ML estimates for real and hypothetical materials

an ML model of a dielectric-dependent hybrid with spin–orbit coupling run on barium stannate–yttrium indium oxide heterointerface, coherently strained to (001)-oriented K0.5Ag0.5NbO3 (remark: this method failed a lab check) finished: electron barrier from the first layer into the second = 2.04 eV
an ML model of a dielectric-dependent hybrid with spin–orbit coupling run on PbHf0.75Zr0.25O3–Sr0.5Ba0.5TiO3 heterointerface, coherently strained to (001)-oriented Ba0.5Ca0.5HfO3 (remark: this method failed a lab check) finished: electron barrier from the first layer into the second = -0.59 eV
an ML model of a dielectric-dependent hybrid with spin–orbit coupling run on β-AlGaO3/β-Al0.25In0.25Ga1.5O3 on β-AlIn0.25Ga0.75O3(001) (remark: this method failed a lab check) finished: electron barrier from the first layer into the second = -0.93 eV
an ML model of a dielectric-dependent hybrid with spin–orbit coupling run on AgNb0.25Ta0.75O3–silver tantalate heterointerface, coherently strained to (001)-oriented SrTiO3 (remark: this method failed a lab check) finished: electron barrier from the first layer into the second = 0.29 eV
an ML model of a dielectric-dependent hybrid with spin–orbit coupling run on SrSn0.75Ti0.25O3/Ca0.5Pb0.5HfO3 on BaSn0.25Ti0.75O3(001) (remark: this method failed a lab check) finished: electron barrier from the first layer into the second = 0.71 eV
an ML model of a dielectric-dependent hybrid with spin–orbit coupling run on β-Al0.5Ga1.5O3/β-Al1.25Ga0.75O3 on β-Al0.75Ga1.25O3(010) (remark: this method failed a lab check) finished: electron barrier from the first layer into the second = 0.85 eV
an ML model of a dielectric-dependent hybrid with spin–orbit coupling run on SrHf0.75Zr0.25O3–Pb0.5Sr0.5HfO3 heterointerface, coherently strained to (001)-oriented BaHf0.25Ti0.75O3 (remark: this method failed a lab check) finished: electron barrier from the first layer into the second = -0.84 eV
an ML model of a dielectric-dependent hybrid with spin–orbit coupling run on lanthanum yttrium oxide–AgSb0.75Ta0.25O3 heterointerface, coherently strained to (001)-oriented LaScO3 (remark: this method failed a lab check) finished: electron barrier from the first layer into the second = -4.04 eV
an ML model of a dielectric-dependent hybrid with spin–orbit coupling run on LaSc0.25In0.75O3/KTaO3 on SrZr0.5Ti0.5O3(001) (remark: this method failed a lab check) finished: electron barrier from the first layer into the second = -1.96 eV
an ML model of a dielectric-dependent hybrid with spin–orbit coupling run on β-Al1.5In0.25Ga0.25O3/β-AlIn0.25Ga0.75O3 on β-Al0.75In0.5Ga0.75O3(−201) (remark: this method failed a lab check) finished: electron barrier from the first layer into the second = -0.36 eV
an ML model of a dielectric-dependent hybrid with spin–orbit coupling run on lanthanum gallate–KNb0.5Ta0.5O3 heterointerface, coherently strained to (001)-oriented Na0.5Ag0.5SbO3 (remark: this method failed a lab check) finished: electron barrier from the first layer into the second = -2.49 eV
an ML model of a dielectric-dependent hybrid with spin–orbit coupling run on Ba0.5Sr0.5ZrO3/YLuO3 on PrScO3(001) (remark: this method failed a lab check) finished: electron barrier from the first layer into the second = 1.73 eV